Estimated by a model fitted to DFT

## wurtzite AlN, Lu atom occupying an Al site next to a vacant Al site
ML-estimated HSE06 results
Fermi-level-dependent binding energy at the conduction band's bottom: 0.59 eV